# Surrogate-model predictions for materials that may not exist (not first-principles results)

With ML-r2SCAN with HSE06 band edges, we obtain for Cu on Ti's site in CaTi2O5 [Pbam] (in the growth that favours it most) (remark: further charges may be stable) a formation energy with Fermi level in mid gap of 1.37 eV.
Calculations on Bi-site Pb in BiGaTeO6 [P312] (in the growth regime where the defect forms most readily) with ML-r2SCAN with HSE06 band edges (remark: further charges may be stable) yield a formation energy with Fermi level in mid gap of 0.15 eV.
Calculations on Se-site N in CsHgSe [Cmcm] (in the growth regime where the defect forms most readily) with ML-r2SCAN+rVV10 with HSE06 band edges (remark: further charges may be stable) yield a formation energy with Fermi level in mid gap of 3.81 eV.
With an ML model of the study of a defect (r2SCAN, against HSE06's band edges), we obtain for S-site N in beryllium sulfide (BeS) [F-43m] (remark: further charges may be stable) a defect's formation energy in mid-gap, under the growth that favours it of 1.13 eV.
Calculations on O-site F in titanium dioxide (TiO2) [C2/m] (in the growth regime where the defect forms most readily) with ML-r2SCAN with HSE06 band edges (remark: further charges may be stable) yield a formation energy with Fermi level in mid gap of -1.46 eV.
Calculations on Ag on Hg's site in HgZnS2 [P-4m2] (in the growth that favours it most) with ML-r2SCAN with HSE06 band edges (remark: further charges may be stable) yield a formation energy with Fermi level in mid gap of 0.35 eV.
Calculations on an interstitial H atom in α-dibismuth trimolybdenum dodecaoxide with an ML model of the study of a defect (r2SCAN, against HSE06's band edges) (remark: further charges may be stable) yield a defect's formation energy in mid-gap, under the growth that favours it of -0.13 eV.
Calculations on O on N's site in BN [P63mc] (in the growth that favours it most) with ML-r2SCAN with HSE06 band edges (remark: further charges may be stable) yield a formation energy with Fermi level in mid gap of 1.95 eV.
Calculations on Al-site Be in ordered AgAlTe1.5Se0.5 [C2] (in the growth regime where the defect forms most readily) with ML-r2SCAN+rVV10 with HSE06 band edges (remark: further charges may be stable) yield a formation energy with Fermi level in mid gap of 0.18 eV.
With an ML model of the study of a defect (r2SCAN, against HSE06's band edges), we obtain for an interstitial H atom in beryllium oxide (BeO) [P63mc] (remark: further charges may be stable) a defect's formation energy in mid-gap, under the growth that favours it of 3.81 eV.
Calculations on an interstitial H atom in lanthanum arsenide (LaAs) [F-43m] with an ML model of the study of a defect (r2SCAN+rVV10, against HSE06's band edges) (remark: further charges may be stable) yield a defect's formation energy in mid-gap, under the growth that favours it of 1.07 eV.
With ML-r2SCAN with HSE06 band edges, we obtain for Hg-site La in Cu2HgIn2S5 [Cm] (in the growth regime where the defect forms most readily) (remark: further charges may be stable) a formation energy with Fermi level in mid gap of 1.42 eV.
Calculations on a Se antisite on the Cu site in RbCuPaSe3 [Cmcm] (in the growth regime where the defect forms most readily) with ML-r2SCAN+rVV10 with HSE06 band edges (remark: further charges may be stable) yield a formation energy with Fermi level in mid gap of 1.58 eV.
With ML-r2SCAN with HSE06 band edges, we obtain for O-site Br in magnesium phosphate (Mg3(PO4)2) [R-3m] (in the growth regime where the defect forms most readily) (remark: further charges may be stable) a formation energy with Fermi level in mid gap of 3.21 eV.
Calculations on a Mg antisite on the Sn site in chalcopyrite MgSnP2 (in the growth regime where the defect forms most readily) with ML-r2SCAN with HSE06 band edges (remark: further charges may be stable) yield a formation energy with Fermi level in mid gap of 1.70 eV.
Calculations on As-site Cd in ZnSnAsP [I212121] (in the growth regime where the defect forms most readily) with ML-r2SCAN with HSE06 band edges (remark: further charges may be stable) yield a formation energy with Fermi level in mid gap of 1.59 eV.